ML-DFT (r2SCAN) predicts that largely disordered ReTl on amorphous ZrO2 with 7 O/nm² between them (remark: a learned potential made the glass) has a unrelaxed work of separation of 1.93 J/m².
ML-DFT (r2SCAN) predicts that a film of Ru3Zr on a-HfSiO4 (remark: a learned potential made the glass) has a unrelaxed work of separation of 1.88 J/m².
ML-DFT (r2SCAN) predicts that a film of crystalline MnNb on a-HfO2, with 2 interfacial O atoms per nm² (remark: a learned potential made the glass) has a unrelaxed work of separation of 3.22 J/m².
ML-DFT (r2SCAN) gives a film of Os3V on a-SiO2 (remark: a learned potential made the glass) a unrelaxed work of separation of 1.25 J/m².
ML-DFT (r2SCAN) gives a film of crystalline Ti3ZrC4 on a-ZrO2 (remark: a learned potential made the glass) a unrelaxed work of separation of 2.10 J/m².
ML-DFT (r2SCAN) predicts that a film of crystalline Pt3Hf on a-HfO2, with 2 interfacial O atoms per nm² (remark: a learned potential made the glass) has a unrelaxed work of separation of 3.76 J/m².
ML-DFT (r2SCAN) gives a film of Sb3Au on a-SiO2 (remark: a learned potential made the glass) a unrelaxed work of separation of 0.05 J/m².
ML-DFT (r2SCAN) predicts that a film of crystalline Zr3MoC4 on a-HfO2 (remark: a learned potential made the glass) has a unrelaxed work of separation of 1.80 J/m².
ML-DFT (r2SCAN) gives a film of crystalline ZrC on a-Al2O3 (remark: a learned potential made the glass) a unrelaxed work of separation of 1.63 J/m².
ML-DFT (r2SCAN) gives a film of NiFe on a-Al2O3 (remark: a learned potential made the glass) a unrelaxed work of separation of 1.63 J/m².
ML-DFT (r2SCAN) predicts that W3Pb on amorphous SiO2 (remark: a learned potential made the glass) has a unrelaxed work of separation of 0.17 J/m².
ML-DFT (r2SCAN) gives a film of Zn on a-Al2O3 (remark: a learned potential made the glass) a unrelaxed work of separation of 0.72 J/m².
ML-DFT (r2SCAN) gives a film of FeLa on a-HfSiO4 (remark: a learned potential made the glass) a unrelaxed work of separation of 2.14 J/m².
ML-DFT (r2SCAN) predicts that a film of Ni3Hf on a-HfO2, with 2 interfacial O atoms per nm² (remark: a learned potential made the glass) has a unrelaxed work of separation of 3.47 J/m².
ML-DFT (r2SCAN) predicts that crystalline MoVN2 on amorphous SiO2 (remark: a learned potential made the glass) has a unrelaxed work of separation of 0.81 J/m².
ML-DFT (r2SCAN) predicts that a film of Sc3Mo on a-SiO2 (remark: a learned potential made the glass) has a unrelaxed work of separation of 3.53 J/m².
ML-DFT (r2SCAN) gives SiZr on amorphous HfO2 (remark: a learned potential made the glass) a unrelaxed work of separation of 2.28 J/m².
ML-DFT (r2SCAN) gives a film of InW on a-ZrO2 (remark: a learned potential made the glass) a unrelaxed work of separation of 0.62 J/m².
ML-DFT (r2SCAN) gives a film of HfY on a-HfSiO4 (remark: a learned potential made the glass) a unrelaxed work of separation of 2.91 J/m².
ML-DFT (r2SCAN) predicts that crystalline MoYC2 on amorphous ZrO2 with 4.5 O/nm² between them (remark: a learned potential made the glass) has a unrelaxed work of separation of 3.73 J/m².
ML-DFT (r2SCAN) gives a film of Pt3V on a-HfSiO4 (remark: a learned potential made the glass) a unrelaxed work of separation of 1.07 J/m².
ML-DFT (r2SCAN) predicts that a film of Bi3Si on a-HfO2 (remark: a learned potential made the glass) has a unrelaxed work of separation of 0.37 J/m².
ML-DFT (r2SCAN) gives a film of largely disordered LaNb on a-ZrO2, with 2 interfacial O atoms per nm² (remark: a learned potential made the glass) a unrelaxed work of separation of 4.24 J/m².
ML-DFT (r2SCAN) gives a film of crystalline Mo3Pt on a-ZrO2 (remark: a learned potential made the glass) a unrelaxed work of separation of 2.97 J/m².
ML-DFT (r2SCAN) gives a film of crystalline Tc3Mg on a-ZrO2 (remark: a learned potential made the glass) a unrelaxed work of separation of 2.83 J/m².
ML-DFT (r2SCAN) predicts that a film of crystalline Ca3ZrC4 on a-Al2O3 (remark: a learned potential made the glass) has a unrelaxed work of separation of 2.76 J/m².
ML-DFT (r2SCAN) predicts that a film of crystalline TaTc on a-ZrO2 (remark: a learned potential made the glass) has a unrelaxed work of separation of 3.31 J/m².
ML-DFT (r2SCAN) gives a film of crystalline Ag3Al on a-HfO2, with 4.5 interfacial O atoms per nm² (remark: a learned potential made the glass) a unrelaxed work of separation of 3.99 J/m².
ML-DFT (r2SCAN) predicts that a film of Sr3Mn on a-HfO2, with 7 interfacial O atoms per nm² (remark: a learned potential made the glass) has a unrelaxed work of separation of 2.93 J/m².
ML-DFT (r2SCAN) gives a film of crystalline Ta3NbN4 on a-HfSiO4, with 2 interfacial O atoms per nm² (remark: a learned potential made the glass) a unrelaxed work of separation of 2.48 J/m².
ML-DFT (r2SCAN) gives a film of crystalline Ti3ZrC4 on a-Al2O3 (remark: a learned potential made the glass) a unrelaxed work of separation of 1.54 J/m².
ML-DFT (r2SCAN) gives a film of largely disordered Ni3Zr on a-HfSiO4 (remark: a learned potential made the glass) a unrelaxed work of separation of 2.52 J/m².